ML estimates for possibly hypothetical materials:

At the ML-r2SCAN+rVV10 level, non-crystalline Ge0.53Te0.3Ga0.17 (remark: a learned potential made the glass) shows a Young's modulus of 53 GPa.
According to ML-HSE06 on a learned potential's paths, S vacancy diffusion in Ga2PbS4 (Fddd) (ion charge: -2, path: the easiest) has a diffusion barrier of 0.85 eV.
According to ML-r2SCAN+rVV10, the (010) surface of Pb7SnSe8 (P-1) has a valence band maximum below the vacuum level of 4.48 eV.
At the ML-DFT (r2SCAN) level, GeClF (P212121) shows an ion-clamped dielectric constant of 3.42.
At the ML-r2SCAN with HSE06 band edges level, Ag on In's site in AgInTe2 (I-42d) (in the growth that favours it most) (remark: further charges may be stable) shows a formation energy (EF = Eg/2) of 0.71 eV.
According to ML-DFT (r2SCAN), the amorphous SiO2/HfO2 interface modified by an oxide layer of 75 at.% Ti and 25 at.% Ra on a cation basis (remark: a learned potential made the glass; this method failed a lab check; the HfO2 is largely crystalline) has a Vth shift of -0.479 V.
At the ML-r2SCAN+rVV10 level, Au3Ba3P2 (Cmcm) shows an elastic shear modulus of 23.1 GPa.
According to ML-r2SCAN+rVV10, non-crystalline AlBOx (Al:B = 84:16) (remark: a learned potential made the glass) has a formation energy of -3.11 eV/atom.
At the ML-r2SCAN with hybrid band edges level, the interface between amorphous Zr0.9Lu0.1O1.67N0.19 and SiGe (remark: a learned potential made the glass; this method failed a lab check) shows a conduction-edge offset (Zr0.9Lu0.1O1.67N0.19 relative to SiGe) of 1.36 eV.
According to ML-DFT (r2SCAN), amorphous SiO2/HfO2 with an oxide layer of 50% Ga and 50% Be (remark: a learned potential made the glass; this method failed a lab check; the HfO2 is largely crystalline) has a Vth shift of 0.128 V.
According to ML-r2SCAN+rVV10, a dilute Mo solute in Sb (R-3m) has a solution energy E_sol (elemental solute reference) of 2.26 eV.
At the ML-DFT (r2SCAN) level, an Au3Hf4Na5O12(10-10) slab (P-62m) shows a surface energy per unit area of 0.95 J/m².
According to ML-r2SCANh, SSe4Zn5 (I-4) has an ion-clamped dielectric constant of 5.89.
At the ML-hybrid DFT (HSE06) level, Hg2TaF6 (Cmmm) shows a predicted band-gap energy of 0.00 eV.
According to ML-DFT (r2SCAN), La2O9Se3 (P-1) has a K0 of 45.4 GPa.
According to ML-DFT (r2SCAN), a C5Hf2MoZr2(010) slab (C2/m) has a surface energy per unit area of 1.86 J/m².